Rough figures, taken from calculations and perturbed at random.

The free energy of grain boundary segregation for Sb in Ni at 600 K, according to approximate r²SCAN, is about -0.9 eV.
Using approximate HSE, we find that the association energy for neutral defects (positive = bound) for an interstitial H atom paired with an interstitial H atom in monoclinic ZrO₂ (P2₁/c) is 2.9 eV.
The table lists the approximate HSE association energy for neutral defects (positive = bound) for a Zn monovacancy paired with an interstitial H atom in sphalerite (ZnS) as 3.4 eV.
Question: For F_i at the In₀.₅Ga₀.₅As/InP(001) heterointerface (sheet concentration of 1.43×10¹⁴ atoms/cm²), what is the interfacial segregation energy relative to bulk In₀.₅Ga₀.₅As in approximate r²SCAN? Answer: -0.19 eV.
The value we adopt for the approximate HSE metastable charge-state transition level (3+/4+) referenced to the VBM of a C atom occupying an O lattice site paired with an interstitial Li atom in monoclinic HfO₂ (P2₁/c) is 2.4 eV.
Modelling Zn on Al's site next to a vacancy of O in α-Al2O3 (R-3c) with approximate HSE, one finds that the association energy for neutral defects (positive = bound) is about 4.27 eV.
Here the association energy for (V_C-V_C)••• from V_C• + V_C•• (positive = bound) for a carbon divacancy in 4H-SiC (P6₃mc) is given by approximate r²SCAN as -0.29 eV.
The approximate HSE06 (VASP, unrelaxed, k points: 2) value of the segregation energy ΔE_seg vs. bulk for Ga substituting for Si on the film side of the interface between Si and amorphous Ti₀.₅₀Si₀.₅₀ (sample 2, site 5, coordinated by 6 Ti and 3 Si) is about -0.73 eV.
With exchange and correlation described by approximate r²SCAN, the highest saddle-point energy for solute jumps for migration of the Zr_Sc–V_Sc pair in bixbyite Sc₂O₃ (2- charge state) is 3.06 eV.
The predicted lowest energy found at a separation of 4.44 Å relative to the nearest-neighbor pair (charge state +1) for a F atom occupying a S lattice site paired with a S monovacancy in molybdenite (MoS₂) (P6₃/mmc) (remark: F_S–v_S(+1) has its parts in two layers), using approximate r²SCAN, is 0.0 eV.
Using approximate r²SCAN, we find that the metastable charge-state transition level (2−/−) referenced to the VBM for a C atom occupying an Al lattice site paired with a N atom occupying an O lattice site in sapphire (Al₂O₃) is 4.0 eV.
